Within ML-r²SCAN+rVV10, CrKP2Se7 in C2 is found to have an effective mass of electrons of 1.50 m_e.
SnGaO2F in P4mm was studied in ML-r²SCAN, where its effective mass of electrons equals 0.45 m_e.
Within ML-r²SCAN+U, Mn2InF3 in Pnma is found to have an effective mass of electrons of 0.55 m_e.
K2YF5 in Pnma was studied in ML-r²SCAN, where its effective mass of electrons equals 0.60 m_e.
Within ML-r²SCAN+rVV10, NpBaLiS4 in I4mm is found to have an effective mass of electrons of 5.5 m_e.
Within ML-r²SCAN+rVV10, Sn2InSbSe5 in Cmc21 is found to have an effective mass of electrons of 0.34 m_e.
Nb3Ta3Ba10O26 in P21/m was studied in ML-r²SCAN, where its effective mass of electrons equals 2.66 m_e.
Within ML-r²SCAN+rVV10, Mg3Se2I2 in P1 is found to have an effective mass of electrons of 0.28 m_e.
InK9Cs3Sb5 in Cc was studied in ML-r²SCAN+rVV10, where its effective mass of electrons equals 0.269 m_e.
Within ML-r²SCAN+rVV10, Sb3AsH4O12 in C2 is found to have an effective mass of electrons of 0.41 m_e.
Within ML-r²SCAN+rVV10, KRbCs4Sb2 in P-6m2 is found to have an effective mass of electrons of 0.203 m_e.
Within ML-r²SCAN, MoCdZn4O8 in P-42c is found to have an effective mass of electrons of 0.62 m_e.
SrGeN2 in Pna21 was studied in ML-r²SCAN, where its effective mass of electrons equals 0.31 m_e.
Within ML-r²SCAN+rVV10, CaLi4P2 in R3m is found to have an effective mass of electrons of 0.47 m_e.
Within ML-r²SCAN+rVV10, IrCuRb2Cl6 in R-3 is found to have an effective mass of electrons of 0.62 m_e.
Hg4MnTe5 in I-4 was studied in ML-r²SCAN, where its effective mass of electrons equals 0.056 m_e.